According to ML-r²SCAN on a learned potential's paths, As migration by the vacancy mechanism in Si2BAs (I-42d) (path: the easiest) has a diffusion energy barrier of 2.97 eV.
According to ML-r²SCAN with HSE06's shift, non-crystalline Sb₃₄P₂₅Te₄₁ (at.%) (remark: a learned potential made the glass; this method failed a lab check) has an estimated Tauc gap of 0.60 eV.
At the ML-r2SCAN level, Pb₂Zr₃Se₇S (Pmma) shows an ε∞ (r2SCAN) of 10.8.
According to ML-r²SCAN+rVV10, the interface between In(101) and KBr(110) (remark: this method failed a lab check) has an interfacial work of separation of 0.29 J/m^2.
At the ML-r2SCAN level, W₂MoCaK₄O₁₂ (P1̄) shows an average electron effective mass of 9.2 m₀.
At the ML-r2SCAN level, AgInSeS (Cc) shows a mean κ_lat at room temperature with no phonon–isotope scattering (r2SCAN phonon BTE) of 0.65 W m-1 K-1.
At the ML-r2SCAN level, InLaO₃ (P6₃cm) shows an estimated Eg of 2.69 eV.
According to ML-r²SCAN+U, As₂Pt₂O₇ (R3̄m) has a G-modulus of 32.9 GPa.
At the ML-r2SCAN level, ordered Mg₀.₅Zn₀.₅W₀.₅Mo₀.₅N₂ (P321) shows a G-modulus of 157 GPa.
At the ML-r2SCAN level, GdPaHf6O16 (P1) shows an average electron effective mass of 36 m₀.
According to ML-r²SCAN+rVV10, Fm3̄m KF(100) grown on I4̄2m Cu₂HgSiTe₄(103) (remark: this method failed a lab check) has an interfacial work of separation of 0.27 J/m^2.
At the ML-r2SCAN level, MgLa on β-Ga2O3(100) shows an interfacial energy per unit area (γ_int) of -5.72 J/m^2.
At the ML-r²SCAN+rVV10 with HSE06 band edges level, Pnma GdScO₃(100) deposited on Ibam SiS₂(110), lattice match 2 (remark: 4f levels left out) shows a barrier height for holes going from GdScO₃ to SiS₂ of 0.33 eV.
At the ML-r²SCAN+rVV10 level, amorphous P55Te30S15 oxide (remark: a learned potential made the glass) shows a ΔE_form of -1.81 eV per atom.
At the ML-r2SCAN level, a-Mg$_{25.3}$Si$_{14.8}$Y$_{3.5}$O$_{48.4}$N$_{7.9}$ (remark: a learned potential made the glass) shows an energy of formation per atom of -2.71 eV per atom.
At the ML-r²SCAN+rVV10 with HSE06 band edges level, P42/mnm GeO2(110) on Pm-3m BaSnO3(100) shows a barrier height for holes going from GeO₂ to BaSnO₃ of -0.50 eV.